Predictions of a model fitted to DFT for possibly hypothetical materials (not first-principles results).

We ran ML-r2SCAN+rVV10 on BrH5N4O2 [P2_1/c] and found that its vibrational free energy F_vib at T = 50 K is 197 meV/atom.
We ran ML-r²SCAN on ZnAuGe [P63mc] and found that its vibrational free energy F_vib at T = 50 K is 20 meV/atom.
When O24Pb7Rb16Sn [P2/m] is calculated with ML-r²SCAN, the vibrational free energy F_vib at T = 50 K is 40 meV/atom.
When Ca4Nb2O15Y4 [Pbam] is calculated with ML-r²SCAN, the vibrational free energy F_vib at T = 50 K is 61 meV/atom.
When copper metaborate [P-1] is calculated with ML-r2SCAN+U, the vibrational free energy F_vib at T = 50 K is 114 meV/atom.
We ran ML-r²SCAN on C2O4PbSn [P-62c] and found that its vibrational free energy F_vib at T = 50 K is 89 meV/atom.
When B2O6TaTl [Pna2_1] is calculated with ML-r²SCAN, the vibrational free energy F_vib at T = 50 K is 93 meV/atom.
We ran ML-r²SCAN on FeZr3 [Pnma] and found that its vibrational free energy F_vib at T = 50 K is 25 meV/atom.